Neural-network predictions for known or invented materials (not first-principles results).

When SrMgOS (P63mc) is calculated with ML-r2SCAN, the vib. free energy (200 K) is 32 meV atom⁻¹.
When BaSe2F10 (C2/c) is calculated with ML-r²SCAN+rVV10, the vib. free energy (200 K) is 33 meV atom⁻¹.
When Th2N2Se (P-3m1) is calculated with ML-r2SCAN, the vib. free energy (200 K) is 27 meV atom⁻¹.
We ran ML-r²SCAN+U on Rh2MoGaO6 (P1) and found that its vib. free energy (200 K) is 62 meV atom⁻¹.
When Ba2SrGeO (P312) is calculated with ML-r2SCAN, the vib. free energy (200 K) is -14 meV atom⁻¹.
We ran ML-r2SCAN on BaSnV2O8 (P-3) and found that its vib. free energy (200 K) is 55 meV atom⁻¹.
When Ba2Se5 (Cmcm) is calculated with ML-r²SCAN+rVV10, the vib. free energy (200 K) is -18 meV atom⁻¹.
We ran ML-r2SCAN on Ca2Sr3RuO6 (C2/m) and found that its vib. free energy (200 K) is 36 meV atom⁻¹.